Machine-learning estimates, not calculations

| compound | system | functional | result |
|---|---|---|---|
| 4H-SiC | nearest-neighbor pair of Sc in place of one C atom and a Sb atom occupying a Si site | surrogate HSE06 | binding energy for E_F pinned at the valence band's top -0.4 eV |
| 2H-WSe2 | H interstitial and interstitial N side by side | ML-predicted HSE06 | binding energy, neutral complex from neutral partners 2.04 eV |
| rhombohedral LaAlO3 | nearest-neighbor pair of Zr on the La site and substitutional Ge on the Al sublattice | estimated HSE06 | binding energy (positive if they attract) (between neutral defects) 0.3 eV |
| quartz-type GeO2 | complex of a missing Ge atom and a Cl_i interstitial | surrogate HSE06 | stabilization energy of the pair in v_Ge(0) + Cl_i(0) → v_Ge–Cl_i(0) 3.94 eV |